ML-r²SCAN+rVV10 gives C12H11N5O6Se (space group P-1, triclinic) an electron effective mass mn* (density of states) of 7.4 m0.
ML-r²SCAN+U predicts that Mg3Pd3As4O16 (space group P21/c, monoclinic) has an electron effective mass mn* (density of states) of 7.2 m0.
ML-r2SCAN predicts that ordered AgAlTe0.5S1.5 (space group C2, monoclinic) has an electron effective mass mn* (density of states) of 0.225 m0.
ML-r²SCAN+U gives FeClO2 (space group P2/c, monoclinic) an electron effective mass mn* (density of states) of 4.0 m0.